Surrogate-model predictions

| Crystal | Theory | Remark | Work of separation [J/m^2] |
|---|---|---|---|
| K (110) on top of BaO-terminated cubic perovskite-type BaZrO3 (001) | estimated r2SCAN+rVV10 | this method failed a lab check: a work of adhesion's change between two substrates | 0.31 |
| Im-3m Li(111) on Pm-3m Ti3InN(111) | estimated r2SCAN+rVV10 | - | 1.97 |
| Pm-3m ScPt3(100) on F-43m ZnS(100) | estimated r2SCAN+rVV10 | this method failed a lab check: work of separation | 1.91 |
| Ti5Si4 (100) [P41212]/ZrPtGe (001) [Pnma] junction | estimated r2SCAN+rVV10 | - | 3.96 |